| Crystal | Symmetry | Method | Bulk modulus B [GPa] |
|---|---|---|---|
| KAg2Br4 | C2/m | ML-r2SCAN+rVV10 | 19.5 |
| AlGeO10W2 | P-4, No. 81 | ML-DFT-r2SCAN | 63 |
| HfN3OSc3 | Pm-3m, No. 221 | ML-DFT-PBEsol | 232 |
| Au7Cd4Cs8Sr | R-3, No. 148 | ML-DFT-PBEsol | 14.5 |